crystal & space group & case & theory & remark & formation energy with Fermi level at valence band top (charge +2) [eV] \\
\hline
B3 Ca3 Nb1 O14 Si2 & P321 & niobium monovacancy, in the growth limit that most favours this defect & ML-r2SCAN with HSE06 band edges & further charges may be stable & 4.25 \\
Al1 Ni1 S1 Se1 & I2$_1$2$_1$2$_1$ & selenium monovacancy, in the growth limit that most favours this defect & ML-r2SCAN with HSE06 band edges & further charges may be stable & 1.09 \\
high-barium disilicate & - & substitutional chromium impurity at the silicon site, in the growth limit that most favours this defect & ML-r2SCAN with HSE06 band edges & further charges may be stable & -1.87 \\
ScGaS3 & Cmc21 & Mg on Sc's site, in the growth that favours it most & ML-r2SCAN+rVV10 with HSE06 band edges & further charges may be stable & 1.04 \\
Cd2 Hg1 S3 & Cmc2$_1$ & sulfur on the cadmium site, in the growth limit that most favours this defect & ML-r2SCAN+rVV10 with HSE06 band edges & further charges may be stable & 0.72 \\
Ca1 O5 Sn2 & Pnma & calcium monovacancy, in the growth limit that most favours this defect & ML-r2SCAN with HSE06 band edges & further charges may be stable & 2.25 \\
Al1 La1 S3 & P2$_1$/c & lanthanum self-interstitial, in the growth limit that most favours this defect & ML-r2SCAN with HSE06 band edges & further charges may be stable & -0.65 \\
diyttrium triselenide (Y$_2$Se$_3$) & Fddd & substitutional arsenic impurity at the selenium site, in the growth limit that most favours this defect & ML-r2SCAN+rVV10 with HSE06 band edges & further charges may be stable & 1.11 \\